{"formula": "Ru₂P on a β-Ga₂O₃(100) substrate", "xc": "ML-r²SCAN", "interface energy [J/m^2]": 1.72}
{"formula": "AuAl₂ on a GaAs(110) substrate", "xc": "ML-r²SCAN", "interface energy [J/m^2]": 0.92}